| compound | space group | case | method | remark | result |
|---|---|---|---|---|---|
| CuZn(110) on V-terminated V3Si(001) | - | - | ML-r2SCAN+rVV10 | this method failed a lab check | interface separation energy 3.39 J m-2 |
| Al3 La1 O6 | C2/c | (1 0 -1) face, from the bulk band edges | ML-r2SCAN meta-GGA | - | ionization potential 7.19 eV |
| In3OsGe4 | Im-3m | (111) surface | ML-GGA-PBEsol | - | surface formation energy 0.64 J m-2 |
| As2 Ce1 Li2 | P21/c | (0 1 0) face | ML-r2SCAN meta-GGA | - | surface formation energy 0.76 J m-2 |